Estimated by a model fitted to DFT

{"compound": "L12 ThRh₃(100) on top of perovskite KMgH₃(100)", "method": "ML-estimated r²SCAN+rVV10", "remark": "this method failed a lab check: work of separation", "work of separation [J/m²]": 1.2}
{"compound": "rock salt-structured CaO(001) with an Ag(111) overlayer", "method": "ML-estimated r²SCAN+rVV10", "remark": "this method failed a lab check: a work of adhesion's change between two substrates", "work of separation [J/m²]": 0.7}
{"compound": "hcp Tl(101̄0) on top of cubic NiMnSb(100)", "method": "ML-estimated r²SCAN+rVV10", "work of separation [J/m²]": 1.8}
{"compound": "cubic TaC(100) on top of hexagonal Co(101̄0)", "method": "ML-estimated r²SCAN+rVV10", "work of separation [J/m²]": 2.8}
{"compound": "Fm-3m LaSb(100) on P21/c Ag2SiS3(001)", "method": "ML-estimated r²SCAN+rVV10", "remark": "this method failed a lab check: work of separation", "work of separation [J/m²]": 1.1}
{"compound": "fcc Rh(111) on top of rock-salt NaH(100)", "method": "ML-estimated r²SCAN+rVV10", "remark": "this method failed a lab check: work of separation", "work of separation [J/m²]": 1.3}
{"compound": "AuCu3-type TmIn₃(110) on top of cubic PtSn₂(110)", "method": "ML-estimated r²SCAN+rVV10", "work of separation [J/m²]": 1.9}
{"compound": "monoclinic TaAs₂(201̄) on top of tetragonal Ni₃P(110)", "method": "ML-estimated r²SCAN+rVV10", "work of separation [J/m²]": 2.1}
{"compound": "tetragonal Nb₅Se₄(110) on top of C15 ScNi₂(100)", "method": "ML-estimated r²SCAN+rVV10", "work of separation [J/m²]": 2}
{"compound": "Pm-3m ScRh3(100) on P213 CoSi(100)", "method": "ML-estimated r²SCAN+rVV10", "work of separation [J/m²]": 4.4}
{"compound": "Pm-3m ThTe(111) on R-3 La4Ti3O12(01-12)", "method": "ML-estimated r²SCAN+rVV10", "remark": "this method failed a lab check: work of separation", "work of separation [J/m²]": 2.8}
{"compound": "cubic RuSi(110) on top of cubic InSb(110)", "method": "ML-estimated r²SCAN+rVV10", "work of separation [J/m²]": 1.9}